Estimates, from a fitted model

# ML-estimated work function [eV]; ML-estimated bulk modulus [GPa]; ML-estimated hardness [GPa]; ML-estimated total thermal conductivity [W/(m K)]; ML-estimated Debye temperature [K]
Re2Te7: 4.5 39 1.9 3.6 154
Al2Bi4HgS2Te8: 5.2 33 0.9 0.47 154
KLaSiS4: 4.3 27 2.3 1.2 241
Ti0.9Mo0.1: 4.1 110 3.1 12 316
NdSe2: 4.6 74 2.3 3.2 251
As0.85P0.15: 4.6 35 2.3 5.9 243
As8O11Tb2Te6: 4.8 38 2.5 5.9 218
Ca4Pb2Se9Sr3: 3.9 48 2.0 1.3 241
Te3O5N5Cl: 5.5 23 1.9 1.3 218
AgFe2As2 (I4/mmm): 4.5 90 3.5 4.7 262
Na0.9YTl0.1Se2: 4.4 42 1.8 1.9 251
B2Pt: 5.2 270 16 41 404
Fe0.39Ni2.61P: 4.8 200 5.4 6.7 380
GeZr3: 3.6 110 8 9 283
ZrO0.44Se1.56: 5.0 48 3.1 3.8 243
LaSe3: 4.8 47 1.9 6.0 216
Nd0.06Ba0.94CuSeF: 4.8 59 2.1 1.3 253
Nd0.9Ba0.1B6: 2.8 170 25 67 702
B6La0.1Sr0.9: 2.9 160 29 20 804
Co(BiTe2)2: 4.8 32 1.2 1.3 153
La3Si2P2Au2: 3.7 100 4.6 5.0 287
BaFSeZn: 4.3 52 2.4 1.7 250
CoS4Se: 5.2 30 3.2 3.4 290
CF3H6NSn (Pc): 5.0 15 1.0 1.0 248
Fe1.27Bi3.73S7: 4.8 39 1.5 1.0 206
As7Co12La2: 4.0 140 7.5 2.1 371
PbGe1.17Sn0.83Te4: 4.9 28 1.0 0.51 151
TlBi0.35Sb0.65Te2: 4.8 35 0.49 0.79 161
BaFSeSr: 2.7 47 2.1 9 232
TlBi0.5Sb0.5Te2: 4.8 35 0.52 0.80 158
La0.5Sr0.5B6: 2.6 170 30 40 846
LaO6: 5.1 35 2.6 1.5 269